formula; functional; remark; unrelaxed interfacial separation energy per unit area [J m-2]
a-SiO2 covered by Cd3Lu; ML-r²SCAN; a learned potential made the glass; 0.7
TiY on amorphous HfSiO4; ML-r²SCAN; a learned potential made the glass; 3.1
a-SiO2 covered by largely disordered LuZn; ML-r²SCAN; a learned potential made the glass; 3.1
a-HfO2 covered by Cr3Ti, interfacial oxygen 7 nm⁻²; ML-r²SCAN; a learned potential made the glass; 3.4
a-HfO2 covered by crystalline ScZrN2; ML-r²SCAN; a learned potential made the glass; 2.1
a-HfO2 covered by crystalline Mo3AlN4; ML-r²SCAN; a learned potential made the glass; 2.4
a-ZrO2 covered by crystalline MoTiC2; ML-r²SCAN; a learned potential made the glass; 1.5
a-ZrO2 covered by IrAl; ML-r²SCAN; a learned potential made the glass; 2.7
TiHf on amorphous HfO2; ML-r²SCAN; a learned potential made the glass; 4.1
Au3W on amorphous HfSiO4; ML-r²SCAN; a learned potential made the glass; 0.4
Lu3Y on amorphous HfO2 with 2 O/nm² between them; ML-r²SCAN; a learned potential made the glass; 4.4
a-ZrO2 covered by crystalline Ti3Ir; ML-r²SCAN; a learned potential made the glass; 4.7
Au3V on amorphous ZrO2; ML-r²SCAN; a learned potential made the glass; 1.3
a-ZrO2 covered by crystalline Ta3NbC4; ML-r²SCAN; a learned potential made the glass; 2.0
a-SiO2 covered by Ca3Si; ML-r²SCAN; a learned potential made the glass; 2.9
Hf3Cd on amorphous HfSiO4; ML-r²SCAN; a learned potential made the glass; 1.8
a-ZrO2 covered by Co3Be; ML-r²SCAN; a learned potential made the glass; 2.5
crystalline CuIr on amorphous HfO2 with 7 O/nm² between them; ML-r²SCAN; a learned potential made the glass; 2.0
a-Al2O3 covered by Lu3Mo; ML-r²SCAN; a learned potential made the glass; 3.7
a-Al2O3 covered by Nb3Bi; ML-r²SCAN; a learned potential made the glass; 0.5
V3Hf on amorphous ZrO2; ML-r²SCAN; a learned potential made the glass; 4.2
a-SiO2 covered by W3Nb; ML-r²SCAN; a learned potential made the glass; 2.1
a-ZrO2 covered by crystalline Hf3Tl; ML-r²SCAN; a learned potential made the glass; 4.1
crystalline MoWN2 on amorphous Al2O3 with 2 O/nm² between them; ML-r²SCAN; a learned potential made the glass; 2.6